Machine-learning estimates, not calculations

β-Si3N4, O_N-Sb_Si pair
functional: estimated HSE06
remark: shallow levels aren't counted
E(0/-2) − E_VBM: 4.36 eV

HfZrO4 (space group Pc), first-neighbour pair formed by the Sc_Hf substitutional defect and Be at a site normally held by Zr, an ordered alloy
functional: ML-estimated HSE06
remark: shallow levels aren't counted
energy of the +1/0 transition above the valence band top: 0.9 eV

bixbyite In2O3 (space group Ia-3), Cu on In's site next to P on O's site
functional: ML-estimated HSE06
remark: shallow levels aren't counted
ε(+4/+3) above the valence band maximum: 1.02 eV

alpha-Al2O3 (space group R-3c), Be on Al's site next to interstitial O
functional: surrogate HSE06
remark: shallow levels aren't counted
+1/0 level relative to the VBM: 1.16 eV

monoclinic ZrO2, nearest-neighbor pair of a hydrogen interstitial and oxygen in place of one zirconium atom
functional: ML-predicted HSE06
remark: shallow levels aren't counted
thermodynamic charge transition level (-4/-5) from the valence band: 4.83 eV

4H-SiC, Cl at a site normally held by Si next to the Te_Si substitutional defect
functional: ML-estimated HSE06
remark: shallow levels aren't counted
transition level above valence band (+3/+2): 1.26 eV

rutile SnO2 (space group P42/mnm), 1NN complex of interstitial Mn with the S-on-O substitution
functional: estimated HSE06
remark: shallow levels aren't counted
ε(+5/+3) − E_V: 0.64 eV

α-quartz SiO2 (space group P3221), Hf on Si's site next to Sb on Si's site
functional: surrogate HSE06
remark: shallow levels aren't counted
thermodynamic +1/-1 level above the valence band: 4.53 eV

HfSiO4 (space group I41/amd), Sc-on-Hf substitution in the first coordination shell of Sb at a site normally held by Si
functional: ML-HSE06
remark: shallow levels aren't counted
ε(+1/0) − E_V: 0.16 eV

B1 MgO, Sn at a Mg site beside Nb in place of one Mg atom
functional: ML-HSE06
remark: shallow levels aren't counted
(+5/+4) level measured from the valence band maximum: 1.75 eV

zinc-blende ZnSe, nearest-neighbor pair of W on the Zn site and substitutional Re on the Zn sublattice
functional: ML-predicted HSE06
remark: shallow levels aren't counted
transition level above valence band (+3/+2): 0.67 eV

fluorite CaF2, first-neighbour pair formed by a single Se atom replacing F and one Al atom in place of a host Ca atom
functional: ML-estimated HSE06
remark: shallow levels aren't counted
ε(+4/+3) − E_V: 1.47 eV